Properties predicted by machine learning for known or invented materials (not simulated directly)

- RhO₂/GaP(001) Schottky junction: ML-r2SCAN with HSE06 band edges (remark: this method failed a lab check) barrier height Φ_Bn 1.5 eV
- TiPt₈/Ga₂AsP(001) Schottky junction: ML-r2SCAN with HSE06 band edges (remark: this method failed a lab check) barrier height Φ_Bn 1.1 eV
- AuCu₃/Ge(110) Schottky junction: ML-r2SCAN with HSE06 band edges (remark: this method failed a lab check) barrier height Φ_Bn 0.6 eV
- TaPt3 on H-terminated diamond(001): ML-r2SCAN with HSE06 band edges (remark: this method failed a lab check) barrier height Φ_Bn 4.9 eV
- ZrRh₃/GaP(110) Schottky junction: ML-r2SCAN with HSE06 band edges (remark: this method failed a lab check) barrier height Φ_Bn 1.2 eV
- TaPt2 on CdTe(110): ML-r2SCAN with HSE06 band edges (remark: this method failed a lab check) barrier height Φ_Bn 0.1 eV
- ScPd₃/Si(001) Schottky junction, with segregated Sn: ML-r2SCAN with HSE06 band edges (remark: this method failed a lab check) barrier height Φ_Bn 0.5 eV
- VPt₃/N-terminated diamond(111) Schottky junction: ML-r2SCAN with HSE06 band edges (remark: this method failed a lab check) barrier height Φ_Bn 1.5 eV
- Nb₃Ga₂/InP(001) Schottky junction: ML-r2SCAN with HSE06 band edges (remark: this method failed a lab check) barrier height Φ_Bn 0.4 eV
- Ni₃B/3C-SiC(110) Schottky junction: ML-r2SCAN with HSE06 band edges (remark: this method failed a lab check) barrier height Φ_Bn 0.6 eV
- OsB₂/6H-SiC(0001) Schottky junction: ML-r2SCAN with HSE06 band edges (remark: this method failed a lab check) barrier height Φ_Bn 1.4 eV
- LaPd5 on GaN(0001): ML-r2SCAN with HSE06 band edges (remark: this method failed a lab check) barrier height Φ_Bn 1.0 eV
- NbB₂/AlGaSb₂(001) Schottky junction: ML-r2SCAN with HSE06 band edges (remark: this method failed a lab check) barrier height Φ_Bn 0.5 eV
- LaPb₃/α-Ga₂O₃(11-20) Schottky junction: ML-r2SCAN with HSE06 band edges (remark: this method failed a lab check) barrier height Φ_Bn 0.7 eV
- ZrRh₃/AlN(000-1) Schottky junction: ML-r2SCAN with HSE06 band edges (remark: this method failed a lab check) barrier height Φ_Bn 2.5 eV
- Hf₂Ni/Si(110) Schottky junction: ML-r2SCAN with HSE06 band edges (remark: this method failed a lab check) barrier height Φ_Bn 0.4 eV